## tetragonal BaAgOF (space group No. 129), (1 0 1) facet, from the bulk band edges
ML-DFT (r2SCAN) results
ionization potential: 3.80 eV

## tetragonal MgCdS2 (space group No. 115), (1 1 2) facet, from the bulk band edges
ML-hybrid DFT (HSE06) results
ionization potential: 6.94 eV

## LiScGeO4 (space group P4122), (001) surface, from the bulk band edges
ML-DFT (r2SCAN) results
ionization potential: 6.72 eV

## monoclinic Zn5SnW2O12 (space group No. 8), (1 0 1) facet, from the bulk band edges
ML-DFT (r2SCAN) results
ionization potential: 5.91 eV